Q: What does ML-r2SCAN+rVV10 give for Au(111) [Fm-3m] on a Nb3B2(100) [P4/mbm] substrate (remark: this method failed a lab check)?
A: The work of separation (WoS) is 3.6 J/m^2.

Q: What does ML-r2SCAN+rVV10 give for glassy W0.39Zr0.38N0.23 (2.175 g/cc) (remark: a learned potential made the glass)?
A: The per-atom formation energy is -0.4 eV/atom.